None of the values below was calculated or measured; each is a machine-learned estimate of what the named method would yield. Some random noise has been added.

The relaxed work of separation (impurity left on the energetically preferred surface) for the Ni(111)/TaN(001) (rock salt structure) boundary decorated with Si impurities at 1.2e15 cm⁻² (remark: this method has passed no lab check, and failed one on pairs that react), according to surrogate r2SCAN+rVV10, is about 2.4 J/m2.
Q: What is the surrogate r2SCAN+rVV10 work of separation after relaxation for an interface holding S at a coverage of 1.17 ML between Ba(110) and Co2Si-type Ni2Si(100) (remark: this method has passed no lab check, and failed one on pairs that react)? A: about 1.62 J/m².
Turning to the In(101)/TaN-ended ε-Fe2N-type Ta2N(-12-11) junction incorporating S impurities at 7.8e14 cm⁻² (remark: not checked against measurements), the surrogate r2SCAN relaxed interfacial work of separation amounts to about 0.2 J/m2.
In the case of the Zn(0001)/Ti-ended Ti5Si3(10-11) (Mn5Si3 structure) interface after the addition of N at 13.9 atoms per nm² (remark: not checked against measurements), the film-substrate work of separation (including relaxation, with the impurity remaining on the surface where it is more stable) from surrogate r2SCAN is 0.3 J/m².
For Pd(001) on PdCoO2(01-12) (delafossite structure) with 1.3e15 atoms/cm² of H trapped beneath the film (remark: this method has passed no lab check, and failed one on pairs that react), the work of separation (relaxed, with the impurity staying on whichever surface gives the lower energy) expected from surrogate r2SCAN+rVV10 is about 1.4 J/m2.
The short answer is that the surrogate r2SCAN+rVV10 relaxed work of separation for an interface holding B at a dose of 2.5e14 cm^-2 between Mg(0001) and LaB6(111) (calcium hexaboride structure) (remark: this method has passed no lab check, and failed one on pairs that react) is about 1.4 J/m2.
The surrogate r2SCAN functional places the work of separation for TiN(001)/tungsten carbide-type TaN(10-10) with 7.1e14 O atoms per square centimetre between film and substrate (remark: not checked against measurements) at about 0.7 J/m2.
The value we adopt for the surrogate r2SCAN film-substrate work of separation (including relaxation, with the impurity remaining on the surface where it is more stable) of an overlayer of RuAl(110) on ruthenium diboride-type RuB2(210) with a sheet density of 6.0e14 F atoms per cm² at the buried interface (remark: not checked against measurements) is about 1.51 J/m².
The relaxed separation energy per unit area that surrogate r2SCAN assigns to Os(0001) on anti-CdI2-type Ta2C(01-12) with Cl at 0.86 monolayer coverage trapped beneath the film (remark: not checked against measurements) is about 0.94 J/m².
The surrogate r2SCAN data give the relaxed work of separation (cost per unit area of detaching the film, with the impurity on the more favourable face) for the interface between Ca(001) and β-gallia-type Ga2O3(100) containing 5.7 atoms of S per square nanometre (remark: not checked against measurements) as 1.30 J/m².
The relaxed work of adhesion for Ru(0001) in contact with delafossite-type PdCoO2(01-12) across an interface containing an amount of B equivalent to 0.42 ML (remark: this method has passed no lab check, and failed one on pairs that react), according to surrogate r2SCAN+rVV10, is 2.9 J/m2.
What does surrogate r2SCAN+rVV10 give for the impurity-modified work of separation of Cd(0001)/B-ended aluminium diboride-type NbB2(0001) with an amount of C equivalent to 0.43 ML between film and substrate (remark: this method has passed no lab check, and failed one on pairs that react)? 0.6 J/m².
Density functional theory with surrogate r2SCAN puts the relaxed separation work for Cu(111)/Ni2Si(210) (Co2Si structure) with 11.3 atoms of O per square nanometre between film and substrate (remark: not checked against measurements) at about 0.9 J/m2.
According to surrogate r2SCAN+rVV10, the relaxed work of separation (impurity left on the energetically preferred surface) for an overlayer of TiAl(101) on IrO2(100) (rutile structure) with F at a coverage of 0.70 ML at the buried interface (remark: this method has passed no lab check, and failed one on pairs that react) equals 3.6 J/m².
The surrogate r2SCAN+rVV10 prediction for the relaxed work of separation of TiN(001) in contact with HfO2(111) (baddeleyite structure) across an interface containing 0.38 ML of S (remark: this method failed a lab check: a work of adhesion's change between two substrates) is 0.5 J/m².
Surrogate r2SCAN+rVV10 | Ag(111) in contact with pseudobrookite-type Ta3N5(110) across an interface containing 7.1 atoms/nm² of O (remark: this method failed its lab check) | work of separation (relaxed, with the impurity staying on whichever surface gives the lower energy) | about 1.23 J/m²
The surrogate r2SCAN result for the work of separation after relaxation of an interface holding 12.9 O atoms per square nanometre between Fe(110) and monoclinic tungsten trioxide-type WO3(001) (remark: not checked against measurements) is 0.1 J/m2.
